Sr3In3Al (C2/m) | ML-r2SCAN | plasma energy: 2.58 eV
amorphous Cu50Ba32La18 oxynitride with 13% N | ML-r2SCAN+rVV10 (remark: a learned potential made the glass) | mass density (ρ): 5.66 g/cc
CuIn4O7 (Cmcm) | ML-r2SCAN and HSE06 | εs: 12.2
silicon aluminum tantalum oxide glass (Al/(Si+Al+Ta) = 0.15, Ta/(Si+Al+Ta) = 0.11) | an ML model of a learned potential | mass density (ρ): 2.77 g/cc